Estimates for ideal, clean interfaces

WS2(0001) (P63/mmc)/CaCl2(100) (Pnnm) interface by surrogate r2SCAN+rVV10 → work of separation 0.16 J/m²
Re(0001) (P63/mmc)/Os(10-11) (P63/mmc) interface by surrogate r2SCAN+rVV10 → work of separation 6.83 J/m²
Pt3Si(11-1) (C2/m)/Co(0001) (P63/mmc) interface by surrogate r2SCAN+rVV10 → work of separation 3.82 J/m²
ZnAl2Te4(100) (I-4)/PbS(110) (Fm-3m) interface by surrogate r2SCAN+rVV10 → work of separation 0.3 J/m²
VB2(10-11) (P6/mmm)/CaB2O4(001) (Pbcn) interface by surrogate r2SCAN+rVV10 (remark: this method failed a lab check: work of separation) → work of separation 0.66 J/m²
BaAg5(0001) (P6/mmm)/BaZnOS(110) (Cmcm) interface by surrogate r2SCAN+rVV10 (remark: this method failed a lab check: work of separation) → work of separation 1.32 J/m²
Pd3Te2(110) (Cmcm)/ZrB2(0001) (P6/mmm) interface by surrogate r2SCAN+rVV10 → work of separation 3.88 J/m²
TiRu(110) (Pm-3m)/AlP(100) (F-43m) interface by surrogate r2SCAN+rVV10 (remark: this method failed a lab check: work of separation) → work of separation 2.88 J/m²
Ni2In3(01-11) (P-3m1)/AuSn4(110) (Ccce) interface by surrogate r2SCAN+rVV10 → work of separation 1.52 J/m²
Ba2PbO4(112) (I4/mmm)/AlSb(110) (F-43m) interface by surrogate r2SCAN+rVV10 → work of separation 2.06 J/m²
Ti(10-11) (P63/mmc)/TbHg(111) (Pm-3m) interface by surrogate r2SCAN+rVV10 → work of separation 2.98 J/m²
C2/c PrNbO4(22-1) on Cmcm La3TaO7(110) by surrogate r2SCAN+rVV10 → work of separation 1.68 J/m²
AgAlO2(10-10) (P63/mmc)/CsBr(110) (Pm-3m) interface by surrogate r2SCAN+rVV10 → work of separation 0.52 J/m²
VTc(110) (Pm-3m)/ZrGe2(001) (Cmcm) interface by surrogate r2SCAN+rVV10 → work of separation 3.44 J/m²
Co2Al9(101) (P21/c)/Sb2Te3(0001) (R-3m) interface by surrogate r2SCAN+rVV10 (remark: this method failed a lab check: work of separation) → work of separation 1.11 J/m²
Cu3Au(111) deposited on Sr-terminated SrZrO3(101) by surrogate r2SCAN+rVV10 (remark: this method failed a lab check: a work of adhesion's change between two substrates) → work of separation 1.26 J/m²